PaNi2 intermetallic [No. 227] / ML-r2SCAN / average elastic wave velocity v_m: 2.4 km/s
Mo3NiOSe [P213] / ML-r2SCAN / average elastic wave velocity v_m: 3.3 km/s
La6Mg18Ga15Cu22Au3 [No. 139] / ML-r2SCAN / average elastic wave velocity v_m: 2.8 km/s
Mg4RhGe [I422] / ML-r2SCAN / average elastic wave velocity v_m: 2.9 km/s
SnGeS2 [No. 166] / ML-r2SCAN+rVV10 / average elastic wave velocity v_m: 2.7 km/s
CrCo4Al5 intermetallic [No. 123] / ML-r2SCAN / average elastic wave velocity v_m: 4.9 km/s
CaZr3Cu intermetallic [No. 65] / ML-r2SCAN / average elastic wave velocity v_m: 2.8 km/s
Ba6RhPtAu2 [R3] / ML-r2SCAN / average elastic wave velocity v_m: 1.4 km/s
vanadium gold carbide V3AuC2 [No. 12] / ML-r2SCAN / average elastic wave velocity v_m: 3.7 km/s
strontium hafnium selenide Sr2Hf3Se8 [No. 12] / ML-r2SCAN+rVV10 / average elastic wave velocity v_m: 1.9 km/s
Mg4Ni2In3 intermetallic [No. 12] / ML-r2SCAN / average elastic wave velocity v_m: 2.7 km/s
holmium iron sulfide Ho2Fe2S5 [No. 36] / ML-r2SCAN / average elastic wave velocity v_m: 2.9 km/s